AlGaFe₂O₄ (P3̄m1), pair of Al_Ga and Ga_Al antisite defects, charge: 0 by ML-r2SCAN => defect formation energy E_form of a closely spaced antisite pair -0.14 eV
Ba21In7Ga7Sn (Cmc21), (010) surface by ML-PBEsol => electron work function 2.38 eV
amorphous Al₀.₈Y₀.₂O₁.₁₁N₀.₂₆ by an ML model of a learned potential => density 3.52 g/cc
amorphous Ge₃₄Te₃₉S₂₇ (at.%) by ML-r2SCAN with HSE06's shift (remark: a learned potential made the glass; this method failed a lab check) => estimated optical band gap E_g from the Tauc plot 0.76 eV